# Approximate values from a learned model for real and hypothetical materials

Compound  Method  Remark  Electron barrier [eV]
Mo3Ga(110)/BaSe3(100) stack  ML-r2SCAN+rVV10 with HSE06 band edges  this method failed a lab check  1.1